Sr2NiTiO5 (P4/mmm, No. 123) by ML-r²SCAN+rVV10 => bulk modulus B 156 GPa